Machine-learning estimates, not calculations

* Fd-3m NdPt2(111) on P-31m Ta2N(0001): ML-r2SCAN+rVV10 ideal work of separation 4.17 J/m²
* film of rhombohedral KTbS2(0001) on trigonal CaZn2P2(0001): ML-r2SCAN+rVV10 ideal work of separation 0.33 J/m²
* Im-3m Ta(100) on Fm-3m LiF(100): ML-r2SCAN+rVV10 (remark: this method failed a lab check: work of separation) ideal work of separation 0.38 J/m²
* Pm-3m HoMg(100) on R-3m Bi2GeTe4(0001): ML-r2SCAN+rVV10 (remark: this method failed a lab check: work of separation) ideal work of separation 2.31 J/m²
* film of tetragonal Pt2Si(112) on hexagonal Ru(10-11): ML-r2SCAN+rVV10 ideal work of separation 4.11 J/m²
* film of tetragonal NbRu(101) on trigonal Ag2BaS2(0001): ML-r2SCAN+rVV10 (remark: this method failed a lab check: work of separation) ideal work of separation 1.76 J/m²
* film of orthorhombic Te2SO7(010) on cubic NaCl(100): ML-r2SCAN+rVV10 ideal work of separation 0.11 J/m²
* CoAl(110) coating on YTaO4(−111): ML-r2SCAN+rVV10 (remark: this method failed a lab check: a work of adhesion's change between two substrates) ideal work of separation 0.85 J/m²
* Fm-3m ScB12(110) on F-43m CdSe(110): ML-r2SCAN+rVV10 (remark: this method failed a lab check: work of separation) ideal work of separation 1.53 J/m²
* Nb(110) coating on Ca-terminated CaSnO3(010): ML-r2SCAN+rVV10 (remark: this method failed a lab check: a work of adhesion's change between two substrates) ideal work of separation 1.66 J/m²
* film of tetragonal Nb4O5(201) on trigonal BiPO4(0001): ML-r2SCAN+rVV10 (remark: this method failed a lab check: work of separation) ideal work of separation 1.75 J/m²
* Ce(001) coating on MgTiO3(10−14): ML-r2SCAN+rVV10 (remark: this method failed a lab check: a work of adhesion's change between two substrates) ideal work of separation 1.69 J/m²
* film of D03 LaMg3(111) on anti-K2NiF4-type Ca4P2O(001): ML-r2SCAN+rVV10 (remark: this method failed a lab check: work of separation) ideal work of separation 1.14 J/m²
* film of cubic V3Si(100) on monoclinic NdPO4(010): ML-r2SCAN+rVV10 (remark: this method failed a lab check: work of separation) ideal work of separation 1.34 J/m²
* Pm-3m HoHg(100) on P6/mmm YGa2(0001): ML-r2SCAN+rVV10 ideal work of separation 2.82 J/m²
* Pm-3n V3Sn(110) on Pnnm PtGe2(110): ML-r2SCAN+rVV10 ideal work of separation 4.45 J/m²
* P63/mcm Y5Si3(10-10) on Fm-3m Yb(110): ML-r2SCAN+rVV10 ideal work of separation 1.73 J/m²
* film of β-Co(111) on hexagonal MnBi(10-10): ML-r2SCAN+rVV10 ideal work of separation 2.4 J/m²
* film of B2 PrHg(110) on cubic Laves phase NdMg2(110): ML-r2SCAN+rVV10 ideal work of separation 1.82 J/m²
* P63/mmc Ti(10-10) on I41/amd TbPO4(110): ML-r2SCAN+rVV10 (remark: this method failed a lab check: work of separation) ideal work of separation 2.19 J/m²
* TiAl(101) on TiSi(110) (FeB structure): ML-r2SCAN+rVV10 (remark: this method has passed no lab check, and failed one on pairs that react) ideal work of separation 3.04 J/m²
* P6322 Ni3N(0001) on P63/mmc BN(0001): ML-r2SCAN+rVV10 (remark: this method failed a lab check: work of separation) ideal work of separation 0.39 J/m²
* P-3m1 Ag2F(01-11) on P63mc PbI2(0001): ML-r2SCAN+rVV10 (remark: this method failed a lab check: work of separation) ideal work of separation 0.36 J/m²
* film of hexagonal Zr(0001) on rhombohedral BaTiO3(11-20): ML-r2SCAN+rVV10 (remark: this method failed a lab check: work of separation) ideal work of separation 2.59 J/m²